Surrogate-model predictions

| compound | space group | system | functional | remark | result |
|---|---|---|---|---|---|
| monoclinic ordered Hf0.5Zr0.5O2 | Pc | H_i-B_Zr complex, ordered alloy structure | ML-HSE06 | shallow levels aren't counted | transition level above valence band (+2/+1) 0.74 eV |
| 4H-SiC | P63mc | F on C's site next to S on C's site | ML-HSE06 | - | binding energy (positive if they attract) (F_C(+1) + S_C(0) → F_C–S_C(+1)) 1.61 eV |
| cubic carbon | Fd-3m | Sc_C-Ag_C complex | ML-estimated HSE06 | - | binding energy (positive if they attract) (Ag_C(0) + Sc_C(0) → Ag_C–Sc_C(0)) 6.27 eV |
| low quartz (silicon dioxide) | - | Na_i-v_Si complex | ML-estimated HSE06 | shallow levels aren't counted | transition level above valence band (+1/0) 2.14 eV |
| silicon | - | Pd_Si-As_Si complex | ML-estimated HSE06 | shallow levels aren't counted | transition level above valence band (+1/0) 0.55 eV |
| alpha-aluminium oxide | R-3c | Ta_Al-Sb_Al complex | surrogate HSE06 | - | binding energy (positive if they attract) (Sb_Al(-2) + Ta_Al(-2) → Sb_Al–Ta_Al(-4)) 0.79 eV |
| rhombohedral perovskite lanthanum aluminum oxide | - | I_O-Al_La complex | ML-predicted HSE06 | - | binding energy (positive if they attract) (Al_La(+2) + I_O(+3) → Al_La–I_O(+5)) 1.48 eV |
| wurtzite ZnO | P63mc | Fe on Zn's site next to Sn on Zn's site | ML-predicted HSE06 | - | binding energy (positive if they attract) (between neutral defects) 0.17 eV |
| rutile stannic oxide | P42/mnm | Sn_i-Be_Sn complex | estimated HSE06 | - | binding energy (positive if they attract) (between neutral defects) 6.99 eV |
| bixbyite In2O3 | Ia-3 | Ta on In's site next to interstitial Be | ML-HSE06 | shallow levels aren't counted | transition level above valence band (+4/+3) 2.25 eV |
| beta-gallia | C2/m | In_Ga-B_Ga complex | ML-predicted HSE06 | - | binding energy (positive if they attract) (B_Ga(+1) + In_Ga(0) → B_Ga–In_Ga(+1)) 0.16 eV |
| tetragonal strontium titanium oxide | I4/mcm | Cu_Sr-Cu_Sr complex | surrogate HSE06 | shallow levels aren't counted | transition level below conduction band (0/-2) 2.13 eV |
| aluminum nitride | - | Na_i-Si_Al complex | ML-estimated HSE06 | - | binding energy (positive if they attract) (between neutral defects) 1.59 eV |
| gallium(III) nitride | - | Hf_Ga-C_N complex | surrogate HSE06 | - | binding energy (positive if they attract) (C_N(0) + Hf_Ga(+1) → C_N–Hf_Ga(+1)) 0.03 eV |
| monoclinic hafnium dioxide | - | Cr_i-F_O complex | ML-HSE06 | - | binding energy (positive if they attract) (between neutral defects) 1.18 eV |
| sinoite (disilicon dinitride oxide) | - | Cl_N-C_Si complex | surrogate HSE06 | - | binding energy (positive if they attract) (Fermi level at the valence band's top) 1.18 eV |